Machine-learning estimates, not calculations

ML-HSE06 gives a defect pair of a chromium interstitial and a potassium interstitial (Cr_i–K_i) in baddeleyite-type hafnia (remark: shallow levels aren't counted) a charge-state transition level (+2/+1) referenced to the VBM of 3.46 eV. ML-predicted HSE06 gives a defect pair of sodium at the hafnium position and a silicon vacancy (Na_Hf–V_Si) in hafnon (hafnium orthosilicate) (remark: shallow levels aren't counted) a charge-state transition level (−4/−7) referenced to the VBM of 3.77 eV.